Surrogate-model predictions

4H-SiC [P63mc], Co interstitial adjacent to the Sn-on-C substitution; estimated HSE06; binding energy with pair and constituents neutral: 0.36 eV
θ-Al2O3, Li_Al-Sn_Al complex; estimated HSE06; binding energy (positive if they attract) (between neutral defects): 4.82 eV
monoclinic HfO2, 1NN complex of As occupying one O site with La at a site normally held by Hf; ML-predicted HSE06; binding energy at E_F = mid-gap: -0.03 eV